Surrogate-model predictions

surrogate HSE06 run on 3C-SiC (space group F-43m), aluminum at a silicon site paired with a Pt_C substitution (remark: shallow levels aren't counted) finished: +3/+1 ionization level above the VBM = 0.52 eV
ML-estimated HSE06 run on θ-Al2O3, C at an O site next to N in place of one O atom (remark: shallow levels aren't counted) finished: +1/0 charge-state transition energy above the VBM = 3.5 eV
surrogate HSE06 run on polar orthorhombic HfO2, extra Ni atom between lattice sites immediately neighbouring Te substituting for O finished: binding energy evaluated at the host's own trapped hole's level = -3.17 eV
ML-estimated HSE06 run on silicon, Be_Si-Ga_Si complex (remark: shallow levels aren't counted) finished: -2/-3 charge-state transition energy above the VBM = 0.95 eV